## trigonal Pd₂GeTe₃ [No. 164]
ML-r²SCAN+rVV10 results
lowest plasma frequency: 4.24 eV

## orthorhombic Ir₆TaSc₅ [No. 71]
ML-r²SCAN results
lowest plasma frequency: 2.56 eV